Output of a DFT surrogate for known or invented materials

Ge2HgO2Cl2 [P1] by ML-HSE => predicted band gap 3.09 eV
Sc2O2Te [P21/m] by ML-DD-r2SCANH with spin-orbit coupling => predicted band gap 1.84 eV
hexagonal RbS14TaW6 [P-6] by ML-HSE => predicted band gap 2.17 eV
NaLi2PSeS4 [Cmcm] by ML-evGW0 => predicted band gap 3.65 eV
rhombohedral ordered Te0.875S0.125As [R3m] by ML-HSE => predicted band gap 0.24 eV
orthorhombic AlBe2NO2 [Cmc21] by ML-HSE => predicted band gap 6.99 eV
cubic Ba4Cd4Ge19 [I-43m] by an ML model of an optimally tuned hybrid with spin-orbit coupling => predicted band gap 0.52 eV
Cs2Ca3I8 [C2/m] by ML-HSE => predicted band gap 5.03 eV
rhombohedral Br6KSbTl2 [R3] by ML-HSE => predicted band gap 3.48 eV
rhombohedral O56SnY16Zr15 [R-3m] by ML-HSE => predicted band gap 4.42 eV
trigonal AsGe2Si5 [P-3m1] by an ML model of an optimally tuned hybrid with spin-orbit coupling => predicted band gap 0.92 eV
tetragonal ordered SrW0.5Mo0.5O4 [I-4] by ML-DD-r2SCANH with spin-orbit coupling => predicted band gap 6.49 eV
monoclinic Al8Mg3P14Si3 [Pm] by ML-DD-r2SCANH => predicted band gap 2.48 eV
trigonal Co2Mg6O9 [P-31m] by ML-HSE => predicted band gap 4.52 eV
monoclinic Ac3Na4S8Y [P21/m] by ML-HSE => predicted band gap 3.32 eV
tetragonal O6Pb2SbTm [P4cc] by ML-DD-RSH-CAM with spin-orbit coupling (remark: 4f levels left out) => predicted band gap 3.59 eV